Learned estimates of DFT results for real and hypothetical materials

V2TiScO6 in R-3, rhombohedral, (21-31) face, from the bulk band edges
functional: ML-hybrid DFT (HSE06)
ionization energy: 4.57 eV

V2Sn2Se7 in C2/c, monoclinic, (011) face, from the bulk band edges
functional: ML-DFT (r2SCAN)
ionization energy: 5.58 eV

Sn6Mn6Zr in P6/mmm, hexagonal, (10-10) face
functional: ML-DFT (r2SCAN)
surface energy: 0.96 J/m2

Zn0.8125Mg0.1875Se/In0.5Al0.3125Ga0.1875As0.8125P0.1875 on GaAs(001)
functional: ML-HSE06 + spin-orbit coupling
remark: this method failed a lab check
hole barrier from the first layer into the second: -0.97 eV

PtNb4Ti in F-43m, cubic, (100) face
functional: ML-DFT (r2SCAN)
surface energy: 2.44 J/m2

graphite/1L-WSi2N4 contact
functional: ML-r2SCAN+rVV10 with HSE06 band edges
remark: this method failed a lab check
electron barrier: 1.62 eV

Pt6Sn3Ga3Hf18O44 in I-4, tetragonal
functional: ML-DFT (r2SCAN)
phonon-limited resistivity at 300 K: 80 μΩ cm

TbKS2 in R-3m, rhombohedral, As_S
functional: ML-r2SCAN+rVV10 with HSE06 band edges
remark: further charges may be stable; 4f levels left out
transition level above valence band (+1/0): 0.83 eV

AgC4O2Br2 in P21/c, monoclinic, (010) face, from the bulk band edges
functional: ML-hybrid DFT (HSE06)
ionization energy: 6.47 eV

junction between InxGa1−xP (x = 0.1875) and In0.4375Ga0.5625As0.25P0.75 (substrate: GaAs(001))
functional: ML-HSE06 + spin-orbit coupling
remark: this method failed a lab check
electron barrier from the first layer into the second: -0.14 eV

melt-quenched amorphous gallium-arsenic-tellurium (10 at.% Ga, 15 at.% As and 75 at.% Te)
functional: ML-DFT (r2SCAN)
remark: a learned potential made the glass
static dielectric constant: 29.1

Na3AsS4 in P-421c
functional: ML-DFT (r2SCAN)
static dielectric constant: 10.5

Bi2HfCs2 in Ibam, orthorhombic
functional: ML-r2SCAN and r2SCAN+rVV10
static dielectric constant: 11.4

RbSi2Te3 in R-3, rhombohedral
functional: ML-r2SCAN+rVV10
predicted band gap: 1.82 eV

Nb8Ta3N16 in P-3m1, trigonal, (10-13) face
functional: ML-DFT (r2SCAN)
surface energy: 1.73 J/m2

Zr2LaN3 in Pnma, orthorhombic, (010) face
functional: ML-DFT (r2SCAN)
work function: 1.73 eV